{"compound": "triclinic NaFe4Mo5O20", "space_group": "P-1, #2", "method": "ML-DFT-HSE06", "electronic contribution to the dielectric constant": 4.0}
{"compound": "monoclinic CuV(SO4)2", "space_group": "C2/m, #12", "method": "ML-r²SCAN+U and HSE06", "electronic contribution to the dielectric constant": 3.1}
{"compound": "cubic KAg3Te2", "space_group": "Fd-3m, #227", "method": "ML-DFT-HSE06", "electronic contribution to the dielectric constant": 7.6}
{"compound": "NaNbTe3", "space_group": "R3c", "method": "ML-DFT-HSE06", "electronic contribution to the dielectric constant": 17}